BaIn2O4 (P21/m), Sn on In's site / ML-DD-RSH-CAM (remark: further charges may be stable) / (+1/0) donor level above the valence band 5.10 eV
BiPTe (No. 198), V_Te defect / ML-DD-RSH-CAM (remark: further charges may be stable) / (+1/0) donor level above the valence band 0.37 eV
Na2CN2 (No. 139), Ca_Na defect / ML-HSE06 hybrid DFT (remark: further charges may be stable) / (+1/0) donor level above the valence band 3.97 eV
KAsO3 (No. 19), S_As defect / ML-r²SCAN with HSE06 band edges (remark: further charges may be stable) / (+1/0) donor level above the valence band 3.81 eV
Al2GaAs3 (No. 9), As_Al defect / ML-r²SCAN+rVV10 with HSE06 band edges (remark: further charges may be stable) / (+1/0) donor level above the valence band 1.06 eV
Cu2SiSeS2 (No. 44), Zn_Cu defect / ML-r²SCAN with HSE06 band edges (remark: further charges may be stable) / (+1/0) donor level above the valence band 1.22 eV
Sr2SbF (No. 63), F_i defect / ML-r²SCAN with HSE06 band edges (remark: further charges may be stable) / (+1/0) donor level above the valence band 0.23 eV
YSr2SbO6 (No. 14), In_Sr defect / ML-DD-RSH-CAM (remark: further charges may be stable) / (+1/0) donor level above the valence band 5.09 eV
Sn15SiS32 (No. 166), S_Si defect / ML-HSE06 hybrid DFT (remark: further charges may be stable) / (+1/0) donor level above the valence band 0.63 eV
TiZn2O4 (No. 227), Zn_i defect / ML-r²SCAN with HSE06 band edges (remark: further charges may be stable) / (+1/0) donor level above the valence band 4.00 eV
Zn3As2O8 (No. 14), Al_Zn defect / ML-HSE06 hybrid DFT (remark: further charges may be stable) / (+1/0) donor level above the valence band 4.21 eV
CdTe (No. 181), Pt_Cd defect / ML-r²SCAN+rVV10 with HSE06 band edges (remark: further charges may be stable) / (+1/0) donor level above the valence band 0.17 eV